Estimated by a model fitted to DFT

According to ML-estimated HSE06, I on O's site next to La on Si's site in orthorhombic Si2N2O has a binding energy associated with I_O(+2) + La_Si(+1) → I_O–La_Si(+3) of 1.9 eV.